Machine-learning estimates, not calculations

ML-predicted r2SCAN+rVV10 predicts that Fm-3m Ag(111) on Pm-3m RuAl(111) has a work of separation of 2.7 J/m². ML-predicted r2SCAN+rVV10 gives orthorhombic magnesium dititanate (110) deposited on monoclinic yttrium tantalate (001) a work of separation of 1.3 J/m². ML-predicted r2SCAN+rVV10 predicts that tetragonal CuMnAs(100) deposited on cubic ScAuSn(100) (remark: this method failed a lab check: work of separation) has a work of separation of 1.7 J/m². ML-predicted r2SCAN+rVV10 predicts that hexagonal holmium(0001) deposited on cubic YZn(100) has a work of separation of 2.7 J/m². ML-predicted r2SCAN+rVV10 gives tetragonal titanium aluminide (110) deposited on monoclinic alumina(100) (remark: this method failed a lab check: work of separation) a work of separation of 1 J/m². ML-predicted r2SCAN+rVV10 gives cubic yttrium monoselenide (100) deposited on tetragonal lanthanum oxyfluoride (001) (remark: this method failed a lab check: work of separation) a work of separation of 1.4 J/m². ML-predicted r2SCAN+rVV10 gives cubic BaNbO$_3$(100) deposited on tetragonal Cu$_2$HgSiTe$_4$(001) (remark: this method failed a lab check: work of separation) a work of separation of 1 J/m². ML-predicted r2SCAN+rVV10 gives tetragonal zinc diphosphide (001) deposited on cubic strontium oxide (100) a work of separation of 0.7 J/m².